Machine-learning estimates.

| compound | space group | functional | bulk modulus [GPa] |
|---|---|---|---|
| ScHfCoIr | F-43m | ML-r2SCAN | 166 |